Learned estimates of DFT results for materials that may not exist

ML-r2SCAN meta-GGA predicts that CuIn2Si2N5 (Aea2) has a bulk modulus of 178 GPa. ML-r2SCAN meta-GGA gives Zr2Zn5IrF4 (P3m1) a bulk modulus of 80 GPa. ML-r2SCAN meta-GGA predicts that a PtScO<sub>2</sub>(111) slab (No. 215) has a work function of 4.95 eV. ML-RPBE predicts that a Cd<sub>3</sub>MgTe<sub>4</sub>(111) slab (No. 215) has a ΔE_OH* (RPBE) of 0.59 eV.